Estimated by a model fitted to DFT

CoAl (110) [Pm-3m] deposited on NiSi2 (110) [Fm-3m] was studied in surrogate r2SCAN+rVV10, where its work of separation equals 4.16 J/m². Within surrogate r2SCAN+rVV10, ZrN (110) with a Sr (111) overlayer (remark: this method has passed no lab check, and failed one on pairs that react) is found to have a work of separation of 1.94 J/m². LaRh2 (100) [Fd-3m] deposited on YScO3 (100) [Pnma] was studied in surrogate r2SCAN+rVV10 (remark: this method failed a lab check: work of separation), where its work of separation equals 1.66 J/m². Within surrogate r2SCAN+rVV10, ZnGeN2 (010) [Pna2_1] deposited on GdScO3 (100) [Pnma] is found to have a work of separation of 1.64 J/m². V2MoO8 (010) [Cmm2] deposited on AlNbO4 (001) [C2/m] was studied in surrogate r2SCAN+rVV10, where its work of separation equals 1.6 J/m². Y2C3 (110) [I-43d] deposited on CuS2 (110) [Pa-3] was studied in surrogate r2SCAN+rVV10, where its work of separation equals 3.25 J/m². Within surrogate r2SCAN+rVV10, CaWO4 (112) with a Mg (0001) overlayer (remark: this method failed a lab check: a work of adhesion's change between two substrates) is found to have a work of separation of 0.63 J/m². Within surrogate r2SCAN+rVV10, baddeleyite-structured HfO2 (−111) with a K (110) overlayer (remark: this method failed a lab check: a work of adhesion's change between two substrates) is found to have a work of separation of 0.64 J/m². Within surrogate r2SCAN+rVV10, HfSi (001) [Pnma] deposited on LiCl (100) [Fm-3m] (remark: this method failed a lab check: work of separation) is found to have a work of separation of 0.79 J/m². Within surrogate r2SCAN+rVV10, Ta2Si (101) with a Cr (110) overlayer (remark: this method has passed no lab check, and failed one on pairs that react) is found to have a work of separation of 4.66 J/m². Within surrogate r2SCAN+rVV10, TaC (100) [Fm-3m] deposited on FePt (101) [P4/mmm] is found to have a work of separation of 2.59 J/m². Within surrogate r2SCAN+rVV10, TiGa3 (112) [I4/mmm] deposited on CaTi2O4 (001) [Cmcm] is found to have a work of separation of 1.84 J/m². Within surrogate r2SCAN+rVV10, NaCl (001) with a K (110) overlayer (remark: this method failed a lab check: a work of adhesion's change between two substrates) is found to have a work of separation of 0.23 J/m². Pm-3m Cu3Au(111) on C2/c ZnSiO3(100) was studied in surrogate r2SCAN+rVV10 (remark: this method failed a lab check: work of separation), where its work of separation equals 1.19 J/m². Within surrogate r2SCAN+rVV10, LiTl (100) [Pm-3m] deposited on PrH2 (111) [Fm-3m] is found to have a work of separation of 1.16 J/m². Na(110) on V-ended V2AlC(0001) (211 MAX structure) was studied in surrogate r2SCAN+rVV10 (remark: this method has passed no lab check, and failed one on pairs that react), where its work of separation equals 1.49 J/m². Within surrogate r2SCAN+rVV10, I4/mmm In(110) on Fm-3m Co2FeAl(100) is found to have a work of separation of 2.83 J/m². Hf5Ge3 (10-10) [P6_3/mcm] deposited on SrY2O4 (001) [Pnma] was studied in surrogate r2SCAN+rVV10 (remark: this method failed a lab check: work of separation), where its work of separation equals 2.06 J/m². Within surrogate r2SCAN+rVV10, LaRu2 (111) [Fd-3m] deposited on ZrAl3 (001) [I4/mmm] is found to have a work of separation of 2.71 J/m². TiGe2 (010) [Fddd] deposited on ThS2 (001) [Pnma] was studied in surrogate r2SCAN+rVV10 (remark: this method failed a lab check: work of separation), where its work of separation equals 1.07 J/m². Fd-3m ZrMo2(110) on P63/mmc Ti2AlN(0001) was studied in surrogate r2SCAN+rVV10, where its work of separation equals 4.31 J/m². V-terminated V3Si (001) with a Cr (110) overlayer was studied in surrogate r2SCAN+rVV10 (remark: this method has passed no lab check, and failed one on pairs that react), where its work of separation equals 4.15 J/m². YGe (010) [Cmcm] deposited on GaF3 (10-14) [R-3c] was studied in surrogate r2SCAN+rVV10 (remark: this method failed a lab check: work of separation), where its work of separation equals 2.42 J/m². Within surrogate r2SCAN+rVV10, Cu (111) [Fm-3m] deposited on KNdTe2 (0001) [R-3m] (remark: this method failed a lab check: work of separation) is found to have a work of separation of 0.42 J/m². K2SO4 (001) [Pnma] deposited on CaS (100) [Fm-3m] was studied in surrogate r2SCAN+rVV10, where its work of separation equals 0.33 J/m². Within surrogate r2SCAN+rVV10, Pm-3m YbHg(110) on C2/c LiTa3O8(110) (remark: this method failed a lab check: work of separation) is found to have a work of separation of 1.83 J/m². Within surrogate r2SCAN+rVV10, Na(110) on MoSi2(110) (molybdenum disilicide structure) (remark: this method has passed no lab check, and failed one on pairs that react) is found to have a work of separation of 1.2 J/m². Within surrogate r2SCAN+rVV10, Si3Ge (110) [P-4m2] [diamond structure (100)] deposited on RuS2 (100) [Pa-3] is found to have a work of separation of 2.15 J/m². Within surrogate r2SCAN+rVV10, Ti3AlN (100) [Pm-3m] deposited on SrTl (111) [Pm-3m] is found to have a work of separation of 1.65 J/m². Im-3m W(110) on R3m Sb2TeSe2(0001) was studied in surrogate r2SCAN+rVV10 (remark: this method failed a lab check: work of separation), where its work of separation equals 2.27 J/m². Within surrogate r2SCAN+rVV10, ThN (100) [Fm-3m] deposited on Ag2BaS2 (0001) [P-3m1] (remark: this method failed a lab check: work of separation) is found to have a work of separation of 1.58 J/m². SnF4 (001) [I4/mmm] deposited on La2O3 (0001) [P-3m1] was studied in surrogate r2SCAN+rVV10, where its work of separation equals 0.29 J/m².